Approximate values from a learned model.

At the ML-r2SCAN meta-GGA level, Pt1 Rb2 (Fm-3m, no. 225) shows a G of 5.9 GPa. At the ML-DFT (PBEsol) level, H1 Te1 Th1 (P4/nmm, no. 129) shows a G of 37.4 GPa. According to ML-r2SCAN meta-GGA, ordered In<sub>0.75</sub>Ga<sub>0.25</sub>SiPd<sub>4</sub> (R-3m, no. 166) has a G of 46.4 GPa. At the ML-r2SCAN meta-GGA level, Ge17 Pt9 Sn1 (R3m, no. 160) shows a G of 24.2 GPa. According to ML-r2SCAN meta-GGA, Au4 Mo1 Pd5 (P4/mmm, no. 123) has a G of 47.1 GPa. At the ML-r²SCAN+rVV10 level, C<sub>4</sub>H<sub>12</sub>N<sub>14</sub>O<sub>2</sub> (P2<sub>1</sub>/c, no. 14) shows a G of 9.2 GPa. According to ML-r2SCAN meta-GGA, Ce1 Ir4 Mg1 (F-43m, no. 216) has a G of 70 GPa. At the ML-r2SCAN meta-GGA level, Ni2 Pt1 Zn1 (P4/mmm, no. 123) shows a G of 80 GPa. According to ML-r2SCAN meta-GGA, Cr1 Pt5 Rh2 Ru1 Zr5 (R-3m, no. 166) has a G of 73 GPa. According to ML-r2SCAN meta-GGA, Au1 Sc1 Sr1 (P4/nmm, no. 129) has a G of 14.4 GPa. At the ML-r2SCAN meta-GGA level, AlRhO3 (R-3) shows a G of 127 GPa. According to ML-r2SCAN meta-GGA, Au8 In2 Mg1 (C2/m, no. 12) has a G of 19.7 GPa. According to ML-r²SCAN+rVV10, P3 Ru2 Ti1 (C2/m, no. 12) has a G of 97 GPa. According to ML-r²SCAN+rVV10, As4 Hg3 S15 Sr6 (P6<sub>3</sub>, no. 173) has a G of 15.6 GPa. According to ML-r2SCAN meta-GGA, Ag3Au2Zn2 (Pm) has a G of 26.5 GPa. At the ML-r²SCAN+rVV10 level, Ag2GaSe3 (Imm2) shows a G of 10.0 GPa. At the ML-r2SCAN meta-GGA level, Bi2 Mg23 Zr8 (Fm-3m, no. 225) shows a G of 30.8 GPa. According to ML-r²SCAN+rVV10, Pt1 Sb3 Zr2 (P-4m2, no. 115) has a G of 44.6 GPa. At the ML-r2SCAN meta-GGA level, NaZn3Si (P-3m1) shows a G of 21.9 GPa. According to ML-r²SCAN+U+rVV10, Al1 Br1 O3 (Cc, no. 9) has a G of 26.1 GPa. According to ML-r2SCAN meta-GGA, GdRuGe2 (P21/m) has a G of 49 GPa. At the ML-r2SCAN meta-GGA level, Bi2 Ga3 N3 Ni3 O6 (R3m, no. 160) shows a G of 51 GPa. According to ML-r2SCAN meta-GGA, Co7 Li5 N15 P7 (I-42d, no. 122) has a G of 95 GPa. According to ML-DFT (PBEsol), Ge1 Mo1 Ta3 V2 (Fd-3m, no. 227) has a G of 88 GPa.